Q: What does ML-r2SCAN+rVV10 give for Cd2MgTe3 (R-3)?
A: The F_vib(200 K) is -18 meV per atom.

Task: estimate the ML-r2SCAN+U and HSE06 result for CaBiGaO4 (P31).
Answer: highest longitudinal piezoelectric charge constant d 11 pC/N

Q: What does ML-r2SCAN+rVV10 with HSE06 band edges give for O_F in BaSb2F12 (P-1, triclinic) (growth conditions giving the lowest defect formation energy) (remark: further charges may be stable)?
A: The E_form at the VBM (q = +1) is 0.4 eV.

Q: What does ML-HSE06 give for the (10-1) surface of BaC2 (C2/c) (from the bulk band edges)?
A: The E_vac − E_CBM is 2.0 eV.